Within ML-r2SCAN+rVV10, NaCuCeCl6 (P-31c) is found to have a predicted bandgap of 0.44 eV.

Within ML-HSE06, a Ho_Cd center in cadmium telluride (P63mc) (remark: further charges may be stable; 4f levels left out) is found to have a (+1/0) donor level above the valence band of 1.61 eV.

Within ML-HSE06 + SOC, Si0.46875Ge0.53125/Si0.75Ge0.25 on Ge(110) (remark: this method failed a lab check) is found to have an E_c(Si0.75Ge0.25) - E_c(Si0.46875Ge0.53125) of -0.18 eV.

Sr6Pt2In (Immm) was studied in ML-PBEsol, where its electron-phonon resistivity at 300 K equals 88 μΩ cm.

Ima2 Ca2Ga2O5(010) on I4/mmm Ba2ZnN2(110) was studied in ML-r2SCAN+rVV10 with HSE06 band edges, where its E_v(Ca2Ga2O5) - E_v(Ba2ZnN2) equals -2.09 eV.

Within ML-HSE06, the (310) surface plane of Ba2CoSbO6 (C2/m) (from the bulk band edges) is found to have an IP of 6.80 eV.

Within ML-r2SCAN, the Sn impurity in Ti at T = 400 K is found to have a segregation free energy at grain boundaries (ΔF_seg) of -0.24 eV.

Within ML-r2SCAN+rVV10, Pm-3m LuMg(100) on Pm-3m PdCu3(110) (remark: this method failed a lab check) is found to have an ideal work of separation of 3.83 J m-2.